# Neural-network predictions for known or invented materials

We ran ML-r²SCAN+rVV10 on two-layer GaTe (remark: this method failed a lab check) and found that its interlayer separation energy is 0.232 J/m2.

We ran ML-r²SCAN+rVV10 on bilayer TaSe2Br2 (remark: this method failed a lab check) and found that its interlayer separation energy is 0.231 J/m2.

When bilayer Nb2CSe2 is calculated with ML-r²SCAN+rVV10 (remark: this method failed a lab check), the interlayer separation energy is 0.386 J/m2.

We ran ML-r²SCAN+rVV10 on bilayer CrAg2Se4 (remark: this method failed a lab check) and found that its interlayer separation energy is 0.347 J/m2.

When bilayer LiI(H2O)2 is calculated with ML-r²SCAN+rVV10 (remark: this method failed a lab check), the interlayer separation energy is 0.346 J/m2.

When two-layer Ta$_2$S is calculated with ML-r²SCAN+rVV10 (remark: this method failed a lab check), the interlayer separation energy is 0.622 J/m2.

When two-layer OIrS$_4$ is calculated with ML-r²SCAN+rVV10 (remark: this method failed a lab check), the interlayer separation energy is 0.372 J/m2.

We ran ML-r²SCAN+rVV10 on two-layer Zr$_5$As$_2$O$_4$ (remark: this method failed a lab check) and found that its interlayer separation energy is 0.405 J/m2.

We ran ML-r²SCAN+rVV10 on two-layer VTe$_2$ (remark: this method failed a lab check) and found that its interlayer separation energy is 0.361 J/m2.

When two-layer NbCoSe$_4$ is calculated with ML-r²SCAN+rVV10 (remark: this method failed a lab check), the interlayer separation energy is 0.357 J/m2.

When bilayer AuI is calculated with ML-r²SCAN+rVV10 (remark: this method failed a lab check), the interlayer separation energy is 0.262 J/m2.

When two-layer PtSe$_2$Br$_2$ is calculated with ML-r²SCAN+rVV10 (remark: this method failed a lab check), the interlayer separation energy is 0.268 J/m2.

When two-layer LiOH is calculated with ML-r²SCAN+rVV10 (remark: this method failed a lab check), the interlayer separation energy is 0.307 J/m2.

When bilayer PdPS is calculated with ML-r²SCAN+rVV10 (remark: this method failed a lab check), the interlayer separation energy is 0.440 J/m2.

We ran ML-r²SCAN+rVV10 on the CaIn$_2$Se$_4$ bilayer (space group No. 160) (remark: this method failed a lab check) and found that its interlayer separation energy is 0.264 J/m2.

We ran ML-r²SCAN+rVV10 on bilayer ReSeS (remark: this method failed a lab check) and found that its interlayer separation energy is 0.333 J/m2.

We ran ML-r²SCAN+rVV10 on the Mg$_3$Ge$_2$O$_5$(OH)$_4$ bilayer (space group No. 185) (remark: this method failed a lab check) and found that its interlayer separation energy is 0.348 J/m2.

We ran ML-r²SCAN+rVV10 on two-layer CP$_2$S$_6$ (remark: this method failed a lab check) and found that its interlayer separation energy is 0.232 J/m2.

When bilayer Nb$_2$CS$_2$ in the 1T phase is calculated with ML-r²SCAN+rVV10 (remark: this method failed a lab check), the interlayer separation energy is 0.393 J/m2.

When two-layer V$_2$PdSe$_6$ is calculated with ML-r²SCAN+rVV10 (remark: this method failed a lab check), the interlayer separation energy is 0.378 J/m2.

We ran ML-r²SCAN+rVV10 on two-layer LaI$_2$ (remark: this method failed a lab check) and found that its interlayer separation energy is 0.211 J/m2.

We ran ML-r²SCAN+rVV10 on two-layer NiI$_2$ (remark: this method failed a lab check) and found that its interlayer separation energy is 0.228 J/m2.

We ran ML-r²SCAN+rVV10 on two-layer TaPtS$_5$ (remark: this method failed a lab check) and found that its interlayer separation energy is 0.336 J/m2.

We ran ML-r²SCAN+rVV10 on two-layer Mg$_3$Si$_4$O$_{10}$(OH)$_2$ (remark: this method failed a lab check) and found that its interlayer separation energy is 0.247 J/m2.